Surrogate-model predictions

Formula & Functional & Remark & Work of separation per unit area [J/m²] \\
\hline
cubic Laves phase YNi2(111)/B2 TiTc(110) junction & ML-predicted r2SCAN+rVV10 & - & 3.4 \\
rhombohedral Ti8C5(0001)/rhombohedral CdCl2(0001) junction & ML-predicted r2SCAN+rVV10 & this method failed a lab check: work of separation & 2.2 \\
hexagonal AuSn(10-11)/anti-Ruddlesden-Popper Ca4P2O(001) junction & ML-predicted r2SCAN+rVV10 & this method failed a lab check: work of separation & 1.4 \\
P213 PdGa(110) on Pm-3m YbPd(110) & ML-predicted r2SCAN+rVV10 & - & 2.9 \\
hexagonal AlN(11-20)/tetragonal Ba2PbO4(110) junction & ML-predicted r2SCAN+rVV10 & - & 2 \\
I4/mmm In(001) on Pnma Pd3B(110) & ML-predicted r2SCAN+rVV10 & - & 2.8 \\
antifluorite Ir2P(110)/cubic AgCl(110) junction & ML-predicted r2SCAN+rVV10 & this method failed a lab check: work of separation & 1.6 \\
hexagonal AuSn(10-11)/ε-Cu15Si4(100) junction & ML-predicted r2SCAN+rVV10 & - & 2.1 \\